Values estimated by a neural network for real and hypothetical materials.

When non-crystalline Ni<sub>68</sub>Ta<sub>20</sub>Si<sub>12</sub> is calculated with ML-DFT-r2SCAN (remark: a learned potential made the glass), the formation energy is -0.26 eV atom⁻¹.

We ran ML-r2SCAN+rVV10 on Al<sub>2</sub>O<sub>3</sub>/TeO<sub>2</sub>-doped GeO<sub>2</sub> glass (11.7 mol% Al<sub>2</sub>O<sub>3</sub> and 4.5 mol% TeO<sub>2</sub>) (remark: a learned potential made the glass) and found that its formation energy is -1.96 eV atom⁻¹.

When Mg<sub>0.6</sub>Te<sub>0.4</sub> glass is calculated with ML-r2SCAN+rVV10 (remark: a learned potential made the glass), the formation energy is -0.72 eV atom⁻¹.

We ran ML-r2SCAN+rVV10 on amorphous S83Zr11Al6 oxide (remark: a learned potential made the glass) and found that its formation energy is -2.01 eV atom⁻¹.

We ran ML-r2SCAN+rVV10 on Se<sub>46</sub>Ge<sub>26</sub>Te<sub>22</sub>Sb<sub>6</sub> glass (remark: a learned potential made the glass) and found that its formation energy is -0.11 eV atom⁻¹.

We ran ML-r2SCAN+rVV10 on amorphous Si10Se70S20 (remark: a learned potential made the glass) and found that its formation energy is -0.06 eV atom⁻¹.

When amorphous Zn71Ge17Mo12 oxide is calculated with ML-r2SCAN+rVV10 (remark: a learned potential made the glass), the formation energy is -1.76 eV atom⁻¹.

When Te<sub>72</sub>Ga<sub>15</sub>As<sub>8</sub>Ge<sub>5</sub> glass is calculated with ML-r2SCAN+rVV10 (remark: a learned potential made the glass), the formation energy is -0.05 eV atom⁻¹.

We ran ML-r2SCAN+rVV10 on amorphous Fe61B24P15 oxide (remark: a learned potential made the glass) and found that its formation energy is -2.31 eV atom⁻¹.

When SiO<sub>2</sub>-GeO<sub>2</sub>-TiO<sub>2</sub> glass (24 mol% GeO<sub>2</sub> and 23 mol% TiO<sub>2</sub>, balance SiO<sub>2</sub>) is calculated with ML-r2SCAN+rVV10 (remark: a learned potential made the glass), the formation energy is -2.73 eV atom⁻¹.

When B<sub>2</sub>O<sub>3</sub>-SiO<sub>2</sub>-Al<sub>2</sub>O<sub>3</sub> glass (38.8 mol% B<sub>2</sub>O<sub>3</sub> and 5 mol% Al<sub>2</sub>O<sub>3</sub>, balance SiO<sub>2</sub>) is calculated with ML-r2SCAN+rVV10 (remark: a learned potential made the glass), the formation energy is -2.75 eV atom⁻¹.

We ran ML-r2SCAN+rVV10 on Si<sub>60</sub>Ge<sub>27</sub>Te<sub>13</sub> glass (remark: a learned potential made the glass) and found that its formation energy is 0.17 eV atom⁻¹.

When B<sub>2</sub>O<sub>3</sub>-SiO<sub>2</sub>-ZrO<sub>2</sub>-ZnO glass (29.8 mol% ZrO<sub>2</sub>, 24.2 mol% B<sub>2</sub>O<sub>3</sub> and 14.9 mol% ZnO, balance SiO<sub>2</sub>) is calculated with ML-r2SCAN+rVV10 (remark: a learned potential made the glass), the formation energy is -2.84 eV atom⁻¹.

When amorphous Ta48N31Zr11Al10 oxide is calculated with ML-r2SCAN+rVV10 (remark: a learned potential made the glass), the formation energy is -2.76 eV atom⁻¹.

We ran ML-r2SCAN+rVV10 on HfO<sub>2</sub>-doped Ga<sub>2</sub>O<sub>3</sub> glass (9.5 mol% HfO<sub>2</sub>) (remark: a learned potential made the glass) and found that its formation energy is -2.11 eV atom⁻¹.

We ran ML-r2SCAN+rVV10 on Zr<sub>0.66</sub>Al<sub>0.18</sub>Pb<sub>0.08</sub>Si<sub>0.08</sub>O<sub>0.82</sub>N<sub>0.67</sub> glass (remark: a learned potential made the glass) and found that its formation energy is -2.49 eV atom⁻¹.

We ran ML-r2SCAN+rVV10 on TiO<sub>2</sub>-Nb<sub>2</sub>O<sub>5</sub>-SiO<sub>2</sub> glass (19.3 mol% SiO<sub>2</sub> and 13.6 mol% Nb<sub>2</sub>O<sub>5</sub>, balance TiO<sub>2</sub>) (remark: a learned potential made the glass) and found that its formation energy is -3.11 eV atom⁻¹.

We ran ML-r2SCAN+rVV10 on Si<sub>0.62</sub>Y<sub>0.26</sub>Al<sub>0.12</sub>O<sub>1.65</sub>N<sub>0.11</sub> glass (remark: a learned potential made the glass) and found that its formation energy is -3.10 eV atom⁻¹.

When Sb<sub>72</sub>As<sub>13</sub>Ga<sub>11</sub>Ge<sub>4</sub> glass is calculated with ML-r2SCAN+rVV10 (remark: a learned potential made the glass), the formation energy is 0.07 eV atom⁻¹.

We ran ML-r2SCAN+rVV10 on Si<sub>0.72</sub>C<sub>0.24</sub>H<sub>0.04</sub> glass (2.190 g/cc) (remark: a learned potential made the glass) and found that its formation energy is 0.31 eV atom⁻¹.

We ran ML-r2SCAN+rVV10 on Bi<sub>2</sub>O<sub>3</sub>-ZrO<sub>2</sub>-Al<sub>2</sub>O<sub>3</sub> glass (40 mol% ZrO<sub>2</sub> and 4 mol% Al<sub>2</sub>O<sub>3</sub>, balance Bi<sub>2</sub>O<sub>3</sub>) (remark: a learned potential made the glass) and found that its formation energy is -2.05 eV atom⁻¹.

When Te<sub>75</sub>Se<sub>19</sub>Ga<sub>6</sub> glass is calculated with ML-r2SCAN+rVV10 (remark: a learned potential made the glass), the formation energy is 0.03 eV atom⁻¹.

We ran ML-r2SCAN+rVV10 on Hf<sub>0.89</sub>Sc<sub>0.11</sub>O<sub>0.78</sub>N<sub>0.78</sub> glass (remark: a learned potential made the glass) and found that its formation energy is -2.71 eV atom⁻¹.

We ran ML-r2SCAN+rVV10 on Y<sub>2</sub>O<sub>3</sub>-doped SiO<sub>2</sub> glass (11.1 mol% Y<sub>2</sub>O<sub>3</sub>) (remark: a learned potential made the glass) and found that its formation energy is -3.13 eV atom⁻¹.